rhombohedral SrAg3Zn2 (space group R3m) by ML-r2SCAN → estimated energy gap 0.00 eV